| compound | space group | case | method | result |
|---|---|---|---|---|
| C5F16NO5P | P-1 | - | ML-r²SCAN+rVV10 | hole mass 28.4 m_e |
| ordered Cd0.4Zn0.6O | P3 | - | ML-r²SCAN | hole mass 2.14 m_e |
| Cs2KRbSe6V2 | C2/m | - | ML-r²SCAN+rVV10 | hole mass 6.0 m_e |
| CuF9Mg2Rb3 | P-3m1 | - | ML-r²SCAN+U | hole mass 17.2 m_e |
| AgBa4GaS6 | P2_1/c | - | ML-r²SCAN+rVV10 | hole mass 2.45 m_e |
| Fr2KSbBr6 | Fm-3m | - | ML-r²SCAN+rVV10 | hole mass 2.43 m_e |
| ordered In0.5Al0.5F2 | C2/c | - | ML-r²SCAN | hole mass 1.45 m_e |
| C6H6INO2S | Cc | - | ML-r²SCAN+rVV10 | hole mass 6.7 m_e |
| O9P5Rb3 | P31m | - | ML-r²SCAN | hole mass 4.4 m_e |
| SiAg4Sn3As4O20 | C2 | - | ML-r²SCAN | hole mass 8.7 m_e |
| Ag2S2Se2SnZn | P-1 | carriers: holes | ML-HSE06 with spin-orbit coupling where it matters, averaged at 300 K, over all directions | mean hole mass in HSE06 0.73 mₑ |
| Na4SbTe8Y3 | R-3m | - | ML-r²SCAN+rVV10 | hole mass 0.66 m_e |